Machine-learning estimates, not calculations

[ML-predicted r2SCAN+rVV10] Pd(111)/Sr2NI(10-14) (remark: this method failed a lab check: work of separation): interface separation energy = 1.5 J/m^2
[ML-predicted r2SCAN+rVV10] P6/mmm LaCu2(10-11) on Pm-3m ZrRh3(110): interface separation energy = 3.9 J/m^2
[ML-predicted r2SCAN+rVV10] MnPt(101)/TiSi2(001) [Fddd]: interface separation energy = 3.7 J/m^2
[ML-predicted r2SCAN+rVV10] TiAl(101)/TiSb2(112): interface separation energy = 2.5 J/m^2
[ML-predicted r2SCAN+rVV10] R-3m PdCoO2(01-12) on P-3m1 SrMg2As2(10-11) (remark: this method failed a lab check: work of separation): interface separation energy = 1.1 J/m^2
[ML-predicted r2SCAN+rVV10] P-4m2 Ga2AsP(100) [zincblende (110)] on P4/nmm SnO(001): interface separation energy = 0.5 J/m^2
[ML-predicted r2SCAN+rVV10] GeSe(001)/TaRuSb(110): interface separation energy = 1.7 J/m^2
[ML-predicted r2SCAN+rVV10] ScRh3(100)/Cu2CdSnTe4(001) (remark: this method failed a lab check: work of separation): interface separation energy = 2.6 J/m^2
[ML-predicted r2SCAN+rVV10] P4/mmm CoPt(101) on P42/mnm TiO2(101) (remark: this method failed a lab check: work of separation): interface separation energy = 1.7 J/m^2
[ML-predicted r2SCAN+rVV10] P42/mnm RuO2(100) on P63/mmc BN(0001) (remark: this method failed a lab check: work of separation): interface separation energy = 0.3 J/m^2
[ML-predicted r2SCAN+rVV10] LaS(100)/MgO(100) (remark: this method failed a lab check: work of separation): interface separation energy = 0.5 J/m^2
[ML-predicted r2SCAN+rVV10] La2TiO5(100)/trigonal Si3N4(10-10): interface separation energy = 2.6 J/m^2
[ML-predicted r2SCAN+rVV10] Ti2AlC(0001)/RbHoSe2(0001) (remark: this method failed a lab check: work of separation): interface separation energy = 0.4 J/m^2
[ML-predicted r2SCAN+rVV10] Mg(10-11)/LaCuOSe(101) (remark: this method failed a lab check: work of separation): interface separation energy = 1 J/m^2
[ML-predicted r2SCAN+rVV10] PbBi2S4(001)/cubic CdS(110): interface separation energy = 0.5 J/m^2
[ML-predicted r2SCAN+rVV10] Ca2Ga2O5(010)/cubic CsPbBr3(110): interface separation energy = 0.8 J/m^2
[ML-predicted r2SCAN+rVV10] Cu3Au(111)/MoO3(100) (remark: this method failed a lab check: work of separation): interface separation energy = 0.8 J/m^2
[ML-predicted r2SCAN+rVV10] LaNi2(110)/V2C(010): interface separation energy = 3.7 J/m^2
[ML-predicted r2SCAN+rVV10] Nb2Se3(10-1)/V3Sb(100): interface separation energy = 1.8 J/m^2
[ML-predicted r2SCAN+rVV10] Pd3B(010)/Rb2S(111) (remark: this method failed a lab check: work of separation): interface separation energy = 1 J/m^2
[ML-predicted r2SCAN+rVV10] ZrRu(100)/ZrC(100): interface separation energy = 4.7 J/m^2
[ML-predicted r2SCAN+rVV10] P63/mmc InSe(0001) on P-3m1 BaMg2Bi2(0001): interface separation energy = 0.3 J/m^2
[ML-predicted r2SCAN+rVV10] B13C2(0001)/MgAl2O4(111) (remark: this method failed a lab check: work of separation): interface separation energy = 3.6 J/m^2
[ML-predicted r2SCAN+rVV10] tetragonal YSi2(103)/Sr3Ti2O7(001) (remark: this method failed a lab check: work of separation): interface separation energy = 0.9 J/m^2
[ML-predicted r2SCAN+rVV10] P-6m2 MoC(10-10) on Immm Ti3B4(001): interface separation energy = 4.9 J/m^2
[ML-predicted r2SCAN+rVV10] Cr(100)/HgCdO2(100) (remark: this method failed a lab check: work of separation): interface separation energy = 3.3 J/m^2
[ML-predicted r2SCAN+rVV10] HoTl(100)/Co2B(211): interface separation energy = 3.9 J/m^2
[ML-predicted r2SCAN+rVV10] LaZn5(10-10)/BeTe(100) (remark: this method failed a lab check: work of separation): interface separation energy = 1.7 J/m^2
[ML-predicted r2SCAN+rVV10] I4/mcm Nb5Ge3(110) on Fm-3m La(110): interface separation energy = 2.8 J/m^2
[ML-predicted r2SCAN+rVV10] CuAu(101) deposited on antifluorite-structured Na2O(110) (remark: this method failed a lab check: a work of adhesion's change between two substrates): work of interfacial separation per unit area = 1 J/m^2
[ML-predicted r2SCAN+rVV10] ScB2(0001)/Sb2Te(0001): interface separation energy = 2 J/m^2
[ML-predicted r2SCAN+rVV10] Pnma SrNbO3(100) on R-3m TlBiTe2(10-14) (remark: this method failed a lab check: work of separation): interface separation energy = 1.4 J/m^2